Formula & Space group & Case & Method & Remark & Result \\
\hline
LaBiOS$_2$ & C2/m, monoclinic & (40-3) slab & ML-r²SCAN+D4 & - & γ$_{surf}$ 0.53 J m-2 \\
MoRh$_3$ intermetallic & P-6m2, hexagonal & vacancy-mediated Rh self-diffusion, path: the easiest & ML-r²SCAN on a learned potential's paths & - & migration energy barrier 1.69 eV \\
non-crystalline (Ta$_2$O$_5$)$_{0.48}$(La$_2$O$_3$)$_{0.33}$(Al$_2$O$_3$)$_{0.19}$ & - & - & ML-r²SCAN+rVV10 & a learned potential made the glass & formation energy -3.35 eV/atom \\
Be(NO$_3$)$_2$ & I-42d, tetragonal & - & ML-DFT-HSE06 & - & estimated VBM–CBM gap 5.58 eV \\
crystalline NbWC2 on amorphous SiO2 & - & - & ML-DFT-r2SCAN & a learned potential made the glass; this method failed a lab check & effective metal work function 4.12 eV \\
crystalline W$_3$Ti/a-HfO$_2$ & - & - & ML-DFT-r2SCAN & a learned potential made the glass & ideal work of separation with unrelaxed surfaces 3.39 J m-2 \\
B$_5$As$_3$S$_3$ & Cc, monoclinic & interstitial B & ML-DFT-HSE06 & further charges may be stable & transition level ε(0/+) measured from the VBM 1.06 eV \\
non-crystalline Al$_{0.75}$Y$_{0.25}$O$_{0.704}$N$_{0.531}$ & - & - & ML-r²SCAN+rVV10 & a learned potential made the glass & mass density (ρ) 3.71 g/cm^3 \\